Surrogate-model predictions

* hexagonal GaN, first-neighbour pair formed by the F_i defect and substitutional Lu on the Ga site: estimated HSE06 (remark: shallow levels aren't counted) (0/-1) level measured from the valence band maximum 0.64 eV
* α-quartz SiO2, Nb on Si's site next to Sn on Si's site: surrogate HSE06 (remark: shallow levels aren't counted) ε(0/-1) referenced to the valence band edge 5.4 eV
* rhombohedral LaAlO3, Fe on Al's site next to Y on La's site: estimated HSE06 (remark: shallow levels aren't counted) thermodynamic +1/0 level above the valence band 0.85 eV
* wurtzite AlN in P63mc, single Cr interstitial with interstitial Li as its nearest neighbour: ML-HSE06 (remark: shallow levels aren't counted) +3/+2 thermodynamic level (from VBM) 1.37 eV
* HfZrO4 in Pc, one Mn atom in an interstitial position and one S atom in place of a host O atom side by side, an ordered alloy: ML-estimated HSE06 (remark: shallow levels aren't counted) (+6/+5) level measured from the valence band maximum 1.08 eV
* tetragonal rutile SnO2, antimony in place of one tin atom beside an iron atom occupying a tin site: ML-predicted HSE06 (remark: shallow levels aren't counted) transition level above valence band (+2/+1) 0.59 eV
* c-Si, Sb replacing a Si atom next to a Cu atom at an interstitial site: ML-predicted HSE06 (remark: shallow levels aren't counted) transition level above valence band (+2/+1) 0.63 eV
* cubic BN, S on the N site beside Fe replacing a B atom: surrogate HSE06 (remark: shallow levels aren't counted) ε(0/-1) above the valence band maximum 5.74 eV
* bulk 2H-WS2, Hf on W's site next to N on S's site: ML-estimated HSE06 (remark: shallow levels aren't counted) thermodynamic charge transition level (-2/-3) from the valence band 1.34 eV
* C in Fd-3m, Sn_C-Ni_i pair: surrogate HSE06 (remark: shallow levels aren't counted) energy of the +1/0 transition above the valence band top 2.1 eV
* 4H-SiC, Cl on C's site next to Se on C's site: ML-HSE06 (remark: shallow levels aren't counted) transition level above valence band (+4/+3) 1.11 eV
* monoclinic HfO2 in P21/c, Zr at a site normally held by Hf paired with Hf on the O sublattice at nearest-neighbour distance: ML-predicted HSE06 (remark: shallow levels aren't counted) -1/-2 level, VBM-referenced 5.16 eV